Estimates from a network trained on simulations for possibly hypothetical materials:

Calculations on Na2PbBe2F8 in R-3m with ML-r2SCAN+SOC yield a CB spin-splitting coefficient α of 0.0000 eV Å.

With ML-r2SCAN+SOC, we obtain for K5CsCl6 in Pm a CB spin-splitting coefficient α of 0.0663 eV Å.

Calculations on MgSc2BeCdS6 in Pmn21 with ML-r2SCAN+SOC yield a CB spin-splitting coefficient α of 0.0569 eV Å.

Calculations on GaNaO2 in Cccm with ML-r2SCAN+SOC yield a CB spin-splitting coefficient α of 0.0000 eV Å.

With ML-r2SCAN+SOC, we obtain for AgI2Se2 in P-1 a CB spin-splitting coefficient α of 0.0000 eV Å.

With ML-r2SCAN+SOC, we obtain for Ca4P4Si in Pna2_1 a CB spin-splitting coefficient α of 0.0499 eV Å.

With ML-r2SCAN+SOC, we obtain for Al2LaSe4Y in P2/m a CB spin-splitting coefficient α of 0.0000 eV Å.

With ML-r2SCAN+SOC, we obtain for AuFrPo in Pmma a CB spin-splitting coefficient α of 0.0000 eV Å.